Predictions of a model fitted to DFT for known or invented materials:

formula & symmetry & method & splitting between the top valence band and the next same-spin band [eV] \\
\hline
Ba2CrUO6 & P21/c & ML-r²SCAN+U & 0.004 \\
Ba$_2$Rb$_3$S$_6$U & No. 12 & ML-r²SCAN+rVV10 & 0.552 \\
MnAs2S4 & P3 & ML-r²SCAN+rVV10 & 0.053 \\
As$_3$Ba$_3$FGdNaO$_{12}$ & No. 147 & ML-r2SCAN & 0.000 \\
AlLu$_2$O$_6$V & No. 146 & ML-r²SCAN+U & 0.017 \\
BO$_4$V & No. 125 & ML-r2SCAN & 0.014 \\
CrMgO$_4$V & No. 12 & ML-r²SCAN+U & 0.087 \\
BrCl$_7$Cr$_8$Te$_8$ & No. 4 & ML-r²SCAN+rVV10 & 0.022 \\
MnSeSO6 & P212121 & ML-r²SCAN+U & 0.004 \\
B$_{12}$Br$_{12}$U & No. 159 & ML-r2SCAN & 0.006 \\
BaYb₂NiO₅ & Immm, #71 & ML-r²SCAN+U & 0.075 \\
Hf$_2$K$_3$Np$_2$PuS$_{11}$Se & No. 12 & ML-r²SCAN+rVV10 & 0.027 \\